1. crystalline Mo3AlC4/ZrO2 stack: ML-r²SCAN (remark: a learned potential made the glass) unrelaxed interfacial separation energy per unit area 2.30 J/m²
2. 2L-InSe: ML-r²SCAN+rVV10 (remark: this method failed a lab check) energy per unit area required to separate the layers 0.240 J/m²
3. Hf8MnPd3 (P4/mmm): ML-r²SCAN formation enthalpy -0.40 eV/atom
4. Ca3IrO5 (P2_1/c): ML-r²SCAN+U estimated band gap 0.24 eV
5. K3Rb3Fe2B4O12 (P-1): ML-r²SCAN+U electron effective mass 32 m₀
6. Na2InBiSe2S2 (Amm2): ML-r²SCAN electronic part of the relative permittivity at the r²SCAN level 7.39
7. PbSn0.5Ti0.5O3/SrHfO3 on K0.5Ag0.5TaO3(001): an ML model of a dielectric-dependent hybrid with spin–orbit coupling (remark: this method failed a lab check) band offset VBM(PbSn0.5Ti0.5O3) − VBM(SrHfO3) 1.18 eV
8. ScHf2Zn (I4/mmm): ML-r²SCAN ħω_p 2.95 eV
9. Pm-3m KHgF3(100) on C2/c Rb2PaF7(001), fit 2: ML-r²SCAN+rVV10 with HSE06 band edges band offset VBM(KHgF3) − VBM(Rb2PaF7) 2.62 eV
10. Ba2ZnB2S6 (C2/m), Tb on Zn's site: ML-DD-RSH-CAM (remark: further charges may be stable; 4f levels left out) transition level ε(0/+1) measured from the VBM 2.84 eV
11. Ir (111) on a MgGa2O4 (001) substrate: ML-r²SCAN+rVV10 (remark: this method failed a lab check) reversible work per unit area to separate the interface into two free surfaces 1.03 J/m²
12. NiPdAu2 (R3m): ML-r²SCAN estimated band gap 0.00 eV
13. ZnMg2S3 (Fdd2), at 300 K: ML-r²SCAN isotope-pure lattice thermal conductivity (LTC) 11.7 W/m-K
14. Ba2Be2Te3Se (C2): ML-r²SCAN+rVV10, without spin-orbit coupling, over all directions electron effective mass 0.49 m₀
15. 2L-BaPSe3: ML-r²SCAN+rVV10 (remark: this method failed a lab check) energy per unit area required to separate the layers 0.252 J/m²
16. Sr3CrO5 (P42/nmc): ML-HSE06 estimated band gap 3.34 eV
17. La8Sc3SiAg3O7 (Amm2), (124) surface: ML-RPBE adsorption energy of atomic hydrogen at the GGA-RPBE level -0.73 eV
18. amorphous SiO2/HfO2 with an oxide layer of 50% Al and 50% Li: ML-r²SCAN (remark: a learned potential made the glass; this method failed a lab check; the HfO2 is largely crystalline) threshold voltage shift ΔVth -0.511 V
19. Sc11Nb10(112) slab (I4/mmm): ML-r²SCAN specific surface energy 1.52 J/m²
20. MgCaCuSi (R3m): ML-r²SCAN+rVV10 G 29.8 GPa
21. 3C-Ag (111)/rhombohedral LaCuO2 (01-12) contact: ML-r²SCAN+rVV10 with HSE06 band edges (remark: this method failed a lab check) Schottky barrier Φn 1.63 eV
22. La2Pd3ZnSn4 (P-4m2): ML-r²SCAN ħω_p 4.53 eV
23. LiBi4Nb3O14 (C2/c): ML-HSE06 estimated band gap 3.81 eV
24. Ho2MgSe4 spinel: ML-r²SCAN+rVV10 electron effective mass 0.38 m₀
25. Ba4LaTi5H6O9 (R3m): ML-r²SCAN G 60 GPa
26. Zr4Sc2P6N2O29(001) slab (P-1), from the bulk band edges: ML-r²SCAN+U ionization energy 8.25 eV
27. Ba3CoMn2O9 (C2/m), neutral O vacancy, O-rich: ML-r²SCAN E_f 1.55 eV
28. Ni(NO3)2 (P2_1/c), at 300 K: ML-r²SCAN+rVV10 isotope-pure lattice thermal conductivity (LTC) 2.67 W/m-K
29. Mg2NbN3 (C2/c), (20-1) surface, from the bulk band edges: ML-HSE06 ionization energy 5.05 eV
30. Si0.7La0.16Ba0.14O0.98N0.53 glass: ML-r²SCAN+rVV10 (remark: a learned potential made the glass) Young's modulus of elasticity 91 GPa
31. cubic LuPd (110) covered by rock-salt NbN (100): ML-r²SCAN+rVV10 (remark: this method failed a lab check) work per unit area to separate the interface into two free surfaces 2.20 J/m²
32. amorphous In67Ba20Sn13 oxide: ML-r²SCAN+rVV10 (remark: a learned potential made the glass) ΔE_form -1.98 eV/atom